Estimates for ideal, clean interfaces

Compound & Theory & Remark & Work of separation [J/m²] \\
\hline
P63/mmc Ta4AlC3(0001) on Pnma PdGe(111) & ML-r2SCAN+rVV10 & - & 3.8 \\
orthorhombic V6Si5(010)/hexagonal Hf(10-11) stack & ML-r2SCAN+rVV10 & - & 4.3 \\
orthorhombic Hf3AlN(001)/hexagonal Re(10-11) stack & ML-r2SCAN+rVV10 & - & 4.5 \\
orthorhombic Ag3PS4(010)/tetragonal CaZnF4(112) stack & ML-r2SCAN+rVV10 & - & 0.6 \\
Fm-3m LaH2(111) on Pm-3m SrTl(110) & ML-r2SCAN+rVV10 & - & 1.1 \\
tetragonal V3S(110)/cubic Nb3Te(111) stack & ML-r2SCAN+rVV10 & - & 3.5 \\
cubic BaNbO3(100)/orthorhombic Cu3Al(001) stack & ML-r2SCAN+rVV10 & - & 1.8 \\
cubic Ac(111)/tetragonal HfO2(100) stack & ML-r2SCAN+rVV10 & this method failed a lab check: work of separation & 1.6 \\
rhombohedral YOF(0001)/cubic BaS(100) stack & ML-r2SCAN+rVV10 & - & 0.3 \\
cubic Bi2Ru2O7(111)/rhombohedral RbDyS2(0001) stack & ML-r2SCAN+rVV10 & this method failed a lab check: work of separation & 0.4 \\
cubic HfIr3(100)/cubic FeRh(110) stack & ML-r2SCAN+rVV10 & - & 5.1 \\
P-43m Cu3TaSe4(100) on I-4 Cu2ZnSnS4(001) & ML-r2SCAN+rVV10 & - & 1.2 \\
I4/mmm Pt2Si(101) on P42/mnm RuO2(100) & ML-r2SCAN+rVV10 & - & 1.5 \\
cubic ScSe(100)/tetragonal Zr5Te4(110) stack & ML-r2SCAN+rVV10 & - & 0.9 \\
I4/mcm Cr5B3(112) on Pmmn CuTe(001) & ML-r2SCAN+rVV10 & - & 2.4 \\
rhombohedral LiPb(11-20)/cubic Gd2Sn2O7(110) stack & ML-r2SCAN+rVV10 & this method failed a lab check: work of separation & 1.1 \\
trigonal SiO2(10-11)/cubic PbF2(110) stack & ML-r2SCAN+rVV10 & - & 1.6 \\
trigonal CaSb2O6(11-20)/orthorhombic Ca2Sn(100) stack & ML-r2SCAN+rVV10 & - & 2.3 \\
orthorhombic AuSn4(010)/cubic HfRu(100) stack & ML-r2SCAN+rVV10 & - & 3.7 \\
tetragonal W5Si3(100)/cubic LiTl(110) stack & ML-r2SCAN+rVV10 & - & 1.9 \\
cubic CoAl(100)/orthorhombic Ir2Si(001) stack & ML-r2SCAN+rVV10 & - & 4.7 \\
cubic Co(100)/cubic Mg2Ge(110) stack & ML-r2SCAN+rVV10 & this method failed a lab check: work of separation & 2.7 \\
P63/mmc Zr2InN(0001) on P-3m1 PtTe2(0001) & ML-r2SCAN+rVV10 & - & 2.4 \\
orthorhombic RuB2(110)/tetragonal CuGaSe2(110) stack & ML-r2SCAN+rVV10 & this method failed a lab check: work of separation & 1.6 \\
hexagonal Ti2AlN(0001)/tetragonal CoPt(001) stack & ML-r2SCAN+rVV10 & - & 5.7 \\
Pmmn Cu3Ge(001) on P63/mmc Mo2GaC(0001) & ML-r2SCAN+rVV10 & - & 4.1 \\
Ni(111)/Si-terminated RuSi(111) (caesium chloride type) interface & ML-r2SCAN+rVV10 & this method has passed no lab check, and failed one on pairs that react & 4 \\
Ta(110)/PbWO4(101) (scheelite type) interface & ML-r2SCAN+rVV10 & this method failed a lab check: a work of adhesion's change between two substrates & 1.2 \\
tetragonal Pt2Si(112)/cubic ScPt(110) stack & ML-r2SCAN+rVV10 & - & 3.3 \\
cubic BaMoO3(100)/cubic LiAlSi(110) stack & ML-r2SCAN+rVV10 & this method failed a lab check: work of separation & 1.6 \\
cubic Cu(110)/orthorhombic V2C(110) stack & ML-r2SCAN+rVV10 & - & 4.5 \\
trigonal MgO2H2(0001)/orthorhombic Cu2ZnSiS4(010) stack & ML-r2SCAN+rVV10 & - & 0.2 \\